Learned estimates of DFT results for materials that may not exist (not simulated directly).

Task: estimate the ML-r²SCAN result for tetragonal Hf₃Sc₁₀Al₂Ru₅ (P4/mmm).
Answer: plasma frequency 2.98 eV

Task: estimate the ML-HSE06+SOC result for the Ga₀.₆₈₇₅In₀.₃₁₂₅P/AlSb₀.₁₈₇₅P₀.₈₁₂₅ heterojunction on GaAs(001) (remark: this method failed a lab check).
Answer: hole barrier from the first layer into the second 0.03 eV